Machine-learning estimates, not calculations

the tetragonal Ba₂OTe(001)/tetragonal TlAlF₄(001) interface was studied in estimated r2SCAN+rVV10, where its work of separation equals 0.34 J/m^2. the TaN(10-11) [P-62m]/cubic LaRh₂(110) interface was studied in estimated r2SCAN+rVV10, where its work of separation equals 3.17 J/m^2. Within estimated r2SCAN+rVV10, the orthorhombic YCuS₂(001)/rhombohedral CdCl₂(0001) interface is found to have a work of separation of 0.21 J/m^2. the cubic GaAs(100)/cubic ZnGa₂O₄(100) interface was studied in estimated r2SCAN+rVV10, where its work of separation equals 2.24 J/m^2.